Estimates, from a fitted model

For each compound: ML-estimated fundamental band gap [eV]; ML-estimated low-frequency dielectric constant; ML-estimated atomic volume [Å³]; ML-estimated incompressibility [gigapascals]
Tb3C2S8I: 2.6, 12, 22.7, 41.2
Ba0.8Ca1.2B2O5: 5.9, 9, 12.93, 75
TaAg3Se4: 2.3, 5.7, 27.7, 21.6
Tl3Sb0.1Bi1.9Cl9: 2.9, 24, 29.5, 20.5
Cs2HgPdF6: 2.7, 7.8, 18.77, 52
Cd0.24Zn0.76O: 2.7, 9, 12.87, 130
NCl: 4.5, 3.5, 24.1, 5.8
Ca2InFeAgS5: 1.4, 15, 21.4, 58
Cs2AgBr2F: 3.6, 7.3, 33.1, 18.4
Pr3CI5: 0.61, 13, 36.2, 24.9
La2Cd0.9Hg0.1S4: 2.5, 17, 24.6, 68
Ce3Cl2O3: 2.3, 13, 19.19, 76
B2Cd2GaLi3Se8: 2.7, 9, 21.9, 48.8
K6Ge2Se7: 2.4, 7.6, 32.1, 17.4
TaCr2Cu3Se6: 0.70, 16, 19.41, 61
Er4GaSbS9: 2.2, 18, 21.5, 69
K2As3: 0.9, 10, 31.8, 18.7
K4Na2.7Ag6.3Bi4S12: 1.5, 29, 24.3, 34.5
Hf2Sm2O7: 5.0, 28, 13.51, 175
CaGa3O13P3: 6.2, 7.1, 12.94, 64
Na2.5Y0.83Nb0.17Cl6: 4.3, 6.4, 25.6, 17.5
Cs2Sn3(SbSe5)2: 1.6, 22, 32.1, 18.2
K3Ga3Sn0.15Ge6.85S20: 3.2, 9, 24.0, 26.9
HoYSe3 [Pnma, #62]: 1.7, 18, 25.5, 65
NaDySe2: 3.0, 13, 25.5, 41.5
Li0.5Mn0.01Pb1.74GeS4: 2.0, 34, 24.0, 34.6
Cu1.97Li0.03Te: 1.2, 15, 18.73, 69
In0.88Ga0.12As: 0.49, 15, 27.2, 60
AlCdGaSe4: 2.8, 9, 25.4, 42.6
Ba2InCr0.1Bi0.9Se5 [Cmc21]: 1.8, 22, 30.0, 41.2
K2TiAg2Se4: 1.8, 10, 27.1, 23.6
ordered InAgTe0.5S1.5: 1.6, 10, 26.0, 47.5